Estimated by a model fitted to DFT

Cmcm Pd3Te2(010)/I4mm BaSrTi2O6(110) [perovskite (100)] interface by ML-estimated r2SCAN+rVV10 (remark: this method failed a lab check: work of separation) => ideal work of separation 1.03 J/m²
Im-3m K(110)/I-42m NiSi3P4(102) interface by ML-estimated r2SCAN+rVV10 (remark: this method failed a lab check: work of separation) => ideal work of separation 1.2 J/m²
Fm-3m Ir2P(110)/I4/mmm Na3PaF8(110) interface by ML-estimated r2SCAN+rVV10 (remark: this method failed a lab check: work of separation) => ideal work of separation 0.43 J/m²
I4/mmm Sr2ZnN2(001)/Pnma MoO3(100) interface by ML-estimated r2SCAN+rVV10 => ideal work of separation 1.12 J/m²
Pnma SrSnO3(001)/Fddd Ag2SeO4(011) interface by ML-estimated r2SCAN+rVV10 => ideal work of separation 1.34 J/m²
Fm-3m Fe3Al(100)/I4/mcm V5Si3(100) interface by ML-estimated r2SCAN+rVV10 => ideal work of separation 4.95 J/m²
Fm-3m ThP(100)/I-42m Ag2BaGeS4(110) interface by ML-estimated r2SCAN+rVV10 (remark: this method failed a lab check: work of separation) => ideal work of separation 1.1 J/m²
Y(0001)/TiAl-terminated Ti3AlN(111) (antiperovskite type) interface by ML-estimated r2SCAN+rVV10 (remark: this method has passed no lab check, and failed one on pairs that react) => ideal work of separation 2.86 J/m²
P-31m InSiTe3(0001)/P-3m1 ZrS2(0001) interface by ML-estimated r2SCAN+rVV10 => ideal work of separation 0.24 J/m²
P6/mmm MgB2(10-10)/P6_3/mmc Mo2GaC(10-12) interface by ML-estimated r2SCAN+rVV10 => ideal work of separation 4.3 J/m²
Pmc21 AlInN2(010) [wurtzite (10-10)] on I4/mmm Sr3Ti2O7(001) by ML-estimated r2SCAN+rVV10 => ideal work of separation 1.01 J/m²
Fm-3m Co2FeSi(111)/Fd-3m Si(111) interface by ML-estimated r2SCAN+rVV10 (remark: this method failed a lab check: work of separation) => ideal work of separation 4.49 J/m²
P-4m2 CdZnTe2(001) [zincblende (100)]/R-3m B6P(10-11) interface by ML-estimated r2SCAN+rVV10 => ideal work of separation 1.1 J/m²
Fm-3m YH2(110)/P6_3/mmc AlTi4N3(0001) interface by ML-estimated r2SCAN+rVV10 => ideal work of separation 1.99 J/m²
Pm-3m HoTl(111) on Fm-3m VH2(111) by ML-estimated r2SCAN+rVV10 => ideal work of separation 1.93 J/m²
P6/mmm YB2(10-11)/I4/mcm Pt3Ge(101) interface by ML-estimated r2SCAN+rVV10 => ideal work of separation 3.38 J/m²
Fm-3m TbTe(100)/Im-3m Na(110) interface by ML-estimated r2SCAN+rVV10 => ideal work of separation 0.52 J/m²
P-31m Li2ZrF6(20-21)/Pnma SrCaSn(100) interface by ML-estimated r2SCAN+rVV10 => ideal work of separation 0.31 J/m²
P6_3/mmc PtSb(10-10)/P4/mmm FePt(100) interface by ML-estimated r2SCAN+rVV10 => ideal work of separation 2.63 J/m²
P63/mmc Sr(0001) on Pm-3m HoHg(111) by ML-estimated r2SCAN+rVV10 => ideal work of separation 1.52 J/m²
Fm-3m Au(111)/Fm-3m CaSe(100) interface by ML-estimated r2SCAN+rVV10 (remark: this method failed a lab check: work of separation) => ideal work of separation 0.82 J/m²
Fm-3m InTe(100)/P4_2/mmc PtS(101) interface by ML-estimated r2SCAN+rVV10 (remark: this method failed a lab check: work of separation) => ideal work of separation 1.09 J/m²
Cmcm La3TaO7(001)/I-42d ZnGeAs2(100) interface by ML-estimated r2SCAN+rVV10 => ideal work of separation 1.21 J/m²
Pnma BaCO3(001)/P6_3/mmc LiO(0001) interface by ML-estimated r2SCAN+rVV10 => ideal work of separation 1.41 J/m²
P6_3/mmc ZrNi3(10-10)/Pnma Cr3C(010) interface by ML-estimated r2SCAN+rVV10 => ideal work of separation 5.53 J/m²
Fm-3m HoTe(100)/C2/c Cu6Sn5(110) interface by ML-estimated r2SCAN+rVV10 => ideal work of separation 1.34 J/m²
P4_2/mnm RuO2(100)/P6/mmm TaB2(10-11) interface by ML-estimated r2SCAN+rVV10 => ideal work of separation 2.88 J/m²
Pbam Y4C5(010)/R3m MoS2(0001) interface by ML-estimated r2SCAN+rVV10 (remark: this method failed a lab check: work of separation) => ideal work of separation 1.12 J/m²
Fm-3m ErSb(100)/I-43m Li3NbO4(100) interface by ML-estimated r2SCAN+rVV10 (remark: this method failed a lab check: work of separation) => ideal work of separation 0.7 J/m²
Fm-3m Cu(111)/R-3m Th3N4(0001) interface by ML-estimated r2SCAN+rVV10 (remark: this method failed a lab check: work of separation) => ideal work of separation 1.7 J/m²
Al(111) on B-ended MgB2(10−14) (aluminium diboride structure) by ML-estimated r2SCAN+rVV10 (remark: this method has passed no lab check, and failed one on pairs that react) => ideal work of separation 1.66 J/m²
Pm-3m TlBr(110) on Pm-3m UO3(100) by ML-estimated r2SCAN+rVV10 => ideal work of separation 0.55 J/m²